Formula  Space group  System  Functional  Formation energy [eV]
GaNbO<sub>4</sub>  I4<sub>1</sub>/a, #88  neutral V<sub>O</sub> center, under oxygen-rich conditions  ML-r2SCAN  5.0
BeSnAs<sub>2</sub>  I-42d, #122  neutral V<sub>As</sub> center, under arsenic-rich conditions  ML-r2SCAN  2.3
BaHf<sub>4</sub>N<sub>6</sub>  C2/m, #12  neutral V<sub>N</sub> center, under nitrogen-rich conditions  ML-r2SCAN  3.4
LiTiCoSi  F-43m  neutral Co vacancy, Co-rich  ML-r2SCAN  2.3
La<sub>2</sub>InTe  Cmcm, #63  neutral V<sub>In</sub> center, under indium-rich conditions  ML-r2SCAN+rVV10  2.5
ScPt4Au4  I4/mmm  neutral Pt vacancy, Pt-rich  ML-r2SCAN  0.8
Cd2Zn3I8  P21/m  neutral Cd vacancy, Cd-rich  ML-r2SCAN+rVV10  0.7
Li<sub>2</sub>TiCrO<sub>6</sub>  R3, #146  neutral V<sub>O</sub> center, under oxygen-rich conditions  ML-HSE06  1.1
ordered Ti<sub>0.875</sub>Hf<sub>0.125</sub>N  P4/mmm, #123  neutral V<sub>N</sub> center, under nitrogen-rich conditions  ML-r2SCAN  2.6
AgSbTe  C2/m, #12  neutral V<sub>Ag</sub> center, under silver-rich conditions  ML-r2SCAN+rVV10  0.2
Cd<sub>2</sub>AuGaTe<sub>4</sub>  I-42m, #121  neutral V<sub>Cd</sub> center, under cadmium-rich conditions  ML-r2SCAN  1.5
Cs<sub>4</sub>WS<sub>5</sub>  P2<sub>1</sub>3, #198  neutral V<sub>S</sub> center, under sulfur-rich conditions  ML-r2SCAN  2.5